A fitted model's guesses

With ML-HSE06, we obtain for a Cd-on-S antisite in ordered Mg$_{0.5}$Cd$_{0.5}$S (Pmn2$_{1}$, No. 31) (remark: further charges may be stable) an acceptor ionization energy (-1/0) of 3.17 eV.

Calculations on CdGaSbTe (R3m) with ML-r2SCAN+rVV10 yield an isotopically pure average lattice thermal conductivity at room temperature (r2SCAN, BTE) of 7.0 W m-1 K-1.

With ML-r2SCAN, we obtain for the (11-3) ordered ZnGa$_{1.5}$Al$_{3.5}$ surface (P2/m, No. 10) a work function of 4.14 eV.

With ML-r2SCAN, we obtain for the (103) Ca$_{3}$SnTe$_{4}$ surface (P4/mmm, No. 123) a surface energy σ of 0.37 J m⁻².